A fitted model's guesses for real and hypothetical materials (not first-principles results)

ML-r2SCAN on a learned potential's paths run on ZnS (F-43m), Zn migration by the vacancy mechanism, charge: 2, path: the easiest finished: migration energy barrier = 1.24 eV
ML-DFT (r2SCAN) run on Ca4Se2Si5 (Ibam, no. 72), Ca_Se + Se_Ca antisite pair, charge: 0 finished: antisite pair formation energy (nearby sites) = 4.98 eV
ML-hybrid DFT (HSE06) run on amorphous Sb94Al6 oxide (remark: a learned potential made the glass) finished: predicted bandgap energy with band tails included = 3.44 eV
ML-DFT (r2SCAN) run on Ca2Ru3Al (P63/mmc, no. 194), (10-11) surface finished: E_vac − E_F = 2.78 eV